Values estimated by a neural network for known or invented materials

Crystal, Space group, Theory, Static k value
CaFePaO5, C2/c, "ML-r²SCAN, with HSE06's ε∞", 17.9
In3BiO6, "P2_1/m, monoclinic", ML-r²SCAN and r²SCAN+rVV10, 38.1